Values estimated by a neural network for real and hypothetical materials (not simulated directly)

Compound & Symmetry & System & Functional & Remark & Result \\
\hline
CaLaPt & Amm2 & - & ML-DFT-r2SCAN & - & ω$_p$ 2.81 eV \\
In0.3125Ga0.6875As/In0.5625Al0.4375As0.75Sb0.25 on In0.6875Ga0.3125P(001) & - & - & ML-HSE06+SOC & this method failed a lab check & valence band step from In$_{0.5625}$Al$_{0.4375}$As$_{0.75}$Sb$_{0.25}$ to In$_{0.3125}$Ga$_{0.6875}$As -0.25 eV \\
Dy$_5$Y$_{15}$B$_8$C$_{20}$ & P4/ncc & - & ML-DFT-r2SCAN & - & K$_0$ 123 GPa \\
Sc$_6$In$_2$O & P4/mmm & (110) slab & ML-RPBE & - & RPBE adsorption energy of H -0.97 eV \\
ThAl$_4$Si$_{15}$C$_{16}$ & P$\bar{1}$ & temperature: 300 & ML-DFT-r2SCAN & - & average lattice thermal conductivity κ$_L$ at room temperature without isotope scattering (Boltzmann transport equation, r2SCAN) 34 W m⁻¹ K⁻¹ \\
SbO$_2$ & C2/m & (001) slab, from the bulk band edges & ML-r2SCAN+rVV10 & - & ionization energy 6.27 eV \\
Hf$_5$Zr$_4$C$_6$N$_{20}$ & C222 & - & ML-DFT-HSE06 & - & estimated band gap E$_g$ 2.84 eV \\
bismuth(0001) bonded to lithium chloride (110) & - & - & ML-r2SCAN+rVV10 with HSE06 band edges & - & electron barrier height 4.08 eV \\
Cu$_2$InAlS$_4$ & I$\bar{4}$2m & titanium atom occupying an indium lattice site (Ti$_\text{In}$) & ML-DFT-HSE06 & further charges may be stable & acceptor ionization energy (0/−1) 1.61 eV \\
monolayer PdSe2 on PdTe2 & - & - & ML-r2SCAN+rVV10 & - & ideal work of separation (unrelaxed) 0.30 J/m² \\
Cs2AgCl5 & P-4m2 & - & ML-r2SCAN+rVV10 & - & hole effective mass 1.83 m_0 \\
SrPdAl$_2$ & Cmcm & - & ML-DFT-r2SCAN & - & ω$_p$ 4.47 eV \\
Si(CN$_2$)$_2$ & R$\bar{3}$ & - & ML-DFT-r2SCAN & - & ΔH$_f$ -0.27 eV atom⁻¹ \\
glassy HfZrON (26.9 at.% Hf, 10.5 at.% Zr, 38.2 at.% O and 24.4 at.% N) & - & - & ML-r2SCAN with HSE06's shift & a learned potential made the glass; this method failed a lab check & estimated Tauc band gap 3.32 eV \\
LaIn$_3$S$_6$ & R3 & - & ML-TASK & - & estimated band gap E$_g$ 2.31 eV \\
K$_2$TlAsCl$_6$ & R3 & - & ML-r2SCAN+rVV10 & - & m$_e$* 0.86 m_0 \\
Sr$_2$Ni$_2$Ge$_3$Sb & P6$_3$/mmc & (10$\bar{1}$0) slab & ML-BEEF-vdW, on RPBE's structures & - & energy of adsorption E$_{ad}$ of oxygen at the BEEF-vdW level -0.72 eV \\
BaGd$_2$O$_4$ & Fd$\bar{3}$m & missing barium atom (V$_\text{Ba}$) & ML-r2SCAN with HSE06 band edges & further charges may be stable & acceptor ionization energy (0/−1) 0.93 eV \\
Fe$_2$Ag$_9$In & Pc & - & ML-DFT-r2SCAN & - & ω$_p$ 4.45 eV \\
MgNi$_3$O$_6$ & Cmmm & (021) slab & ML-DFT-r2SCAN & - & surface energy 1.38 J/m² \\
1L-SnS contacted by lead(111) & - & - & ML-r2SCAN+rVV10 with HSE06 band edges & this method failed a lab check & electron barrier height 0.77 eV \\
Co host with S solute at T = 800 K & - & - & ML-DFT-r2SCAN & - & grain boundary segregation free energy -1.02 eV \\
tetragonal CdZnTe$_2$(100) [zincblende (110)]/CaFe2O4-type strontium yttrium oxide (001) heterostructure & - & - & ML-r2SCAN+rVV10 with HSE06 band edges & - & valence band step from SrY$_2$O$_4$ to CdZnTe$_2$ 2.01 eV \\
FrLiMgSe$_2$ & I$\bar{4}$m2 & calculated at 300 K & ML-r2SCAN+rVV10 & - & k$_L$ (no isotope scattering) 2.14 W m⁻¹ K⁻¹ \\